Learned estimates of DFT results for known or invented materials:

ML-DFT (r2SCAN) predicts that a dilute Y dopant in beta-W has a heat of solution ΔH$_{sol}$ from the pure element of 2.91 eV.
ML-DFT (r2SCAN) gives SiO$_2$/HfO$_2$ (amorphous, oxide dipole layer with Lu/Ta = 50/50) (remark: a learned potential made the glass; this method failed a lab check; the HfO2 is largely crystalline) a threshold voltage shift of -0.075 V.
ML-r2SCAN+rVV10 gives amorphous Se66Si23Al11 oxide (remark: a learned potential made the glass) a gravimetric density of 3.64 g/cm^3.
ML-r2SCAN+rVV10 gives HgCd$_2$SeTe$_2$ (P3m1, trigonal) a K$_0$ of 46.5 GPa.
ML-hybrid DFT (HSE06) predicts that Cu2Mg4Ta2O11 (C2/m) has a predicted bandgap of 3.59 eV.
ML-DFT (r2SCAN) gives non-crystalline Si–Y–O–N (20.6 at.% Si, 19.8 at.% Y, 37.6 at.% O and 22.1 at.% N) (remark: a learned potential made the glass) a predicted E$_{gap}$ (incl. tail states) of 3.43 eV.
an ML model of a dielectric-dependent hybrid + SOC predicts that the junction between Pb$_{0.5}$Ca$_{0.5}$SnO$_3$ and LaIn$_{0.5}$Ga$_{0.5}$O$_3$ on SrTiO$_3$(001) (remark: this method failed a lab check) has a conduction band offset E$_c$(LaGa$_{0.5}$In$_{0.5}$O$_3$) − E$_c$(Ca$_{0.5}$Pb$_{0.5}$SnO$_3$) of 1.11 eV.
ML-DD-RSH-CAM gives a Cs-on-Re antisite (Cs$_{\mathrm{Re}}$) in CsCa$_2$MgReO$_7$ (C2/m, monoclinic) (remark: further charges may be stable) a (0/+) thermodynamic transition level above the valence band edge of 2.40 eV.